Surrogate-model predictions

With surrogate HSE06, we obtain for Lu substituting for In paired with substitutional Zn on the In site at nearest-neighbour distance in zinc-blende InP a Fermi-level-dependent binding energy at mid-gap of 0.01 eV.
With ML-r2SCAN, we obtain for vacancy-mediated C_O (V_O partner) [+2] in Al2O3 (C2/m) (θ-phase) a migration barrier of 2.62 eV.
Calculations on the F interstitial in the first coordination shell of an extra Cr atom between lattice sites in wurtzite GaN with ML-predicted HSE06 yield a charge-neutral pair binding energy of 3.1 eV.
With ML-predicted HSE06, we obtain for La on the Zr site next to a Li atom at an interstitial site in HfZrO4 (Pc) (an ordered alloy) (remark: shallow levels aren't counted) a location of ε(+1/0) above the valence band edge of 0.62 eV.
Calculations on an extra, interstitial K atom next to a N_i interstitial in wurtzite AlN with surrogate HSE06 yield a complex binding energy, K_i(+1) + N_i(+1) → K_i–N_i(+2) of -0.43 eV.
Calculations on the nearest-neighbour configuration of the Te_As substitutional defect and the F_As substitutional defect in zinc-blende GaAs with estimated HSE06 yield a binding energy associated with F_As(0) + Te_As(+1) → F_As–Te_As(+1) of 0.59 eV.
Calculations on Mg substituting for Hf and Mn at an interstitial site on neighbouring sites in monoclinic HfO2 with ML-HSE06 yield a binding energy (positive if they attract) (Mg_Hf(0) + Mn_i(+3) → Mg_Hf–Mn_i(+3)) of 3.06 eV.
With surrogate HSE06, we obtain for a B_La substitution paired with Sn on the La site in hexagonal La2O3 a binding energy for E_F pinned at the conduction band's bottom of 0.15 eV.
With surrogate HSE06, we obtain for C on O's site next to interstitial N in quartz (SiO2) (P3221) a pair binding energy at total charge -3 of -0.86 eV.
With ML-predicted HSE06, we obtain for the nearest-neighbour configuration of a single N atom replacing Ge and one Au atom in place of a host Ge atom in SiGe, ordered as zinc blende (the real alloy is random) a pair binding energy at total charge -1 of 0.8 eV.
With ML-predicted HSE06, we obtain for W on In's site next to interstitial N in bixbyite In2O3 (remark: shallow levels aren't counted) a depth of the +4/+2 level below the CBM of 2.03 eV.
With surrogate HSE06, we obtain for a complex of a Bi atom occupying a C site and Ge at a C site in 4H-SiC (P63mc) (remark: shallow levels aren't counted) a (+1/-1) level measured from the valence band maximum of 2.59 eV.
With surrogate HSE, we obtain for interstitial Li next to interstitial vanadium (V, which isn't a vacancy) in diamond cubic Si (Fd-3m) an Eb for (Li_i-vanadium_i)^{×} from Li_i^{•} + vanadium_i^{×} + e⁻ (energy cost of separating the pair) of 0.65 eV.
Calculations on Ti replacing a Mo atom paired with W substituting for Mo in 2H-MoS2 (P63/mmc) with ML-predicted HSE06 yield a binding energy (positive if they attract) (between neutral defects) of -0.13 eV.
With ML-estimated HSE06, we obtain for W at a site normally held by Zr and a single Ga atom replacing Zr side by side in zircon (ZrSiO4) (remark: shallow levels aren't counted) a transition level above valence band (-1/-2) of 5.81 eV.
Calculations on the first-neighbour pair formed by a vacancy left by a missing Ga atom and substitutional Ca on the Ga site in zinc-blende GaP with estimated HSE06 yield a neutral binding energy of 1.33 eV.
With ML-HSE06, we obtain for a K atom at an interstitial site beside Ge replacing a C atom in C (Fd-3m) a binding energy (Fermi level at the valence band's top) of -0.18 eV.
With ML-predicted HSE06, we obtain for the 1NN complex of one S atom in place of a host O atom with a vacant Mg site in rock-salt MgO (remark: shallow levels aren't counted) a transition level above valence band (+2/+1) of 1.42 eV.
With ML-HSE06, we obtain for a nearest-neighbor pair of interstitial Mn and C substituting for O in monoclinic ZrO2 a fixed-charge binding energy (q = +7) of -0.44 eV.
With ML-predicted HSE06, we obtain for substitutional Ga on the Ca site in the first coordination shell of the Zn-on-Ca substitution in fluorite CaF2 a binding energy (positive if they attract) (Ga_Ca(+1) + Zn_Ca(+2) → Ga_Ca–Zn_Ca(+3)) of -0.2 eV.
Calculations on the Re_Si-Zn_Si pair in β-Si3N4 with ML-estimated HSE06 (remark: shallow levels aren't counted) yield a position of the 0/-1 level above the VBM of 1.92 eV.
Calculations on Sr on Cu's site next to Zn on Cu's site in cuprite (Cu2O) with surrogate HSE06 (remark: shallow levels aren't counted) yield a thermodynamic +2/+1 level above the valence band of 1.13 eV.
With ML-estimated HSE06, we obtain for one F atom in place of a host O atom directly beside an extra Li atom between lattice sites in beta-Ga2O3 an energy released by the reaction F_O(+1) + Li_i(+1) → F_O–Li_i(+2) of -0.39 eV.
Calculations on Si on Zn moving with a neighbouring V_Zn in the -2 charge state in ZnO (wurtzite) with ML-r2SCAN yield a migration energy of 2.03 eV.